Task: estimate the ML-PBEsol result for ZnFe2Ga2O7 in P63mc.
Answer: shear elastic modulus 65 GPa

Task: estimate the ML-r²SCAN result for ErWB4 in Pbam (temperature: 300).
Answer: isotopically pure average lattice thermal conductivity at 300 K (r2SCAN, BTE) 39 W/(m K)

Task: estimate the ML-r²SCAN result for the (112) surface of SrPdBN in P4/nmm.
Answer: work function 2.8 eV

Task: estimate the ML-r²SCAN result for SrPdPtRh in P-43m.
Answer: predicted energy gap 0.0 eV

Task: estimate the ML-r²SCAN result for Zr2TlB3 in P-6m2.
Answer: shear elastic modulus 108 GPa

Q: What does ML-r²SCAN give for PdIn6 in Cmcm?
A: The average linear thermal expansion coefficient at 300 K is 21 ppm/K.

Task: estimate the ML-r²SCAN result for Ni4PtCu3 in Pm.
Answer: predicted energy gap 0.0 eV

Q: What does ML-HSE06+SOC give for the In0.0625Ga0.9375As0.6875Sb0.3125/GaSb0.375As0.625 heterojunction on InP(001) (remark: this method failed a lab check)?
A: The VBM of In0.0625Ga0.9375As0.6875Sb0.3125 relative to GaAs0.625Sb0.375 is 0.0 eV.

Q: What does ML-RPBE give for a (001) slab of lanthanum tantalate (LaTaO4) in P2/c?
A: The adsorption energy of atomic oxygen at the GGA-RPBE level is 2.6 eV.

Q: What does ML-r²SCAN give for Na6Cu16Al7 in Fm-3m?
A: The bulk modulus K is 76 GPa.

Q: What does ML-r²SCAN give for amorphous Y80B15Mo5 (remark: a learned potential made the glass)?
A: The energy of formation from the elements is 0.1 eV/atom.

Q: What does ML-r²SCAN give for cesium telluride (Cs2Te) in Fm-3m?
A: The formation energy from the elements is -1.2 eV/atom.